None of the values below was calculated or measured; each is a machine-learned estimate of what the named method would yield. Some random noise has been added.

For Pd(001) on rutile-structured RuO2(101) with 5.5e14 atoms/cm² of hydrogen between them (remark: this method has passed no lab check, and failed one on pairs that react), we find the ML-predicted r²SCAN+rVV10 separation energy per unit area (after relaxation, impurity kept on the side that minimizes the energy) to be 2.0 J m-2.
Property: relaxed adhesion energy (work per area to split the interface, minimized over which surface keeps the impurity); system: the Al(001)/C40-structured TaSi2(0001) stack with a sheet density of 4.1e14 nitrogen atoms per cm² between the layers (remark: not checked against measurements); ML-predicted r²SCAN value: 2.1 J m-2.
The value we adopt for the ML-predicted HSE binding energy (neutral defects, energy cost of separating the pair) of Nb on Si's site next to interstitial H in zinc-blende SiGe (F-43m, an ordered alloy) is about 1.2 eV.
If ML-predicted r²SCAN is used for an interstitial zinc atom where LaCu2 (relaxed from COD 1524225) meets Si(111) (remark: an idealized interface), the resulting energy of segregation (dopant at the optimal interface site minus dopant in the semiconductor) is -2.2 eV.
For Sb(0001) on C-terminated ζ-Fe2N-structured W2C(110) with oxygen at 3.3 atoms per nm² between them (remark: this method has passed no lab check, and failed one on pairs that react), the work of separation after relaxation expected from ML-predicted r²SCAN+rVV10 is 1.0 J m-2.
The ML-predicted r²SCAN number for the work of separation of Ag(111) on B-type pentoxide-structured Nb2O5(111) with an amount of oxygen equivalent to 1/4 ML between them (remark: not checked against measurements) is about 1.0 J m-2.
The table lists the ML-predicted r²SCAN relaxed interfacial work of separation for a layer of CuAu(101) on a substrate of tugarinovite-structured WO2(100) with oxygen at an areal density of 3.6 nm^-2 sandwiched between them (remark: not checked against measurements) as 0.6 J m-2.
Density functional theory with ML-predicted r²SCAN puts the interfacial dopant segregation energy for nitrogen at an interstitial site placed at the Lu-on-SiGe(100) interface (remark: an idealized interface) at about -3.65 eV.
The table lists the ML-predicted r²SCAN+rVV10 relaxed film-substrate work of separation for the La(001)/anti-CdI2-structured Nb2C(01-11) boundary decorated with 3.8 atoms/nm² of fluorine (remark: this method has passed no lab check, and failed one on pairs that react) as about 2.20 J m-2.
Here the relaxed separation work (lower of the values for leaving the impurity on the film or on the substrate) for Pb(111) on rock salt-structured NaCl(001) with 5.6 atoms/nm² of oxygen trapped beneath the film (remark: this method failed a lab check: a work of adhesion's change between two substrates) is given by ML-predicted r²SCAN+rVV10 as 0.29 J m-2.
At the ML-predicted r²SCAN+rVV10 level, the relaxed work of separation (impurity left on the energetically preferred surface) for the TiN(001)/Al-terminated 211 MAX-structured Ti2AlC(0001) interface after the addition of 11.4 atoms of sulfur per square nanometre (remark: this method has passed no lab check, and failed one on pairs that react) is about 1.1 J m-2.
Going by ML-predicted HSE, the association energy (neutral defects, isolated defects minus complex) for Se on Ge's site next to Si on Ge's site in diamond-cubic Ge (Fd-3m) should be 0.0 eV.
According to ML-predicted r²SCAN+rVV10, the impurity-modified work of separation for the interface between Sn(100) and SiO2(111) (α-cristobalite type) containing oxygen at 12.4 atoms per nm² (remark: this method failed a lab check: a work of adhesion's change between two substrates) equals 0.59 J m-2.
The ML-predicted r²SCAN dopant segregation energy (best interface site relative to the semiconductor interior, negative if the interface is preferred) for the magnesium-on-Si substitution at the Ag (fcc)/Si(110) interface (remark: an idealized interface) is -2.6 eV.
When Li on Si's site next to Sn on Ge's site in zinc-blende SiGe (F-43m, an ordered alloy) is treated with ML-predicted HSE, the binding energy for neutral defects (energy released on pairing) is 0.4 eV.
The entry for the complex formed by a Cl interstitial defect and Hf substituting for Ga in beta-Ga2O3 records the ML-predicted HSE binding energy Eb (neutral pair from neutral constituents, positive = bound) as 2.78 eV.
For NiAl(110) on HfO2(111) (baddeleyite type) with 5.5 magnesium atoms per square nanometre between them (remark: not checked against measurements), the ML-predicted r²SCAN film-substrate work of separation (including relaxation, with the impurity remaining on the surface where it is more stable) is 1.05 J m-2.
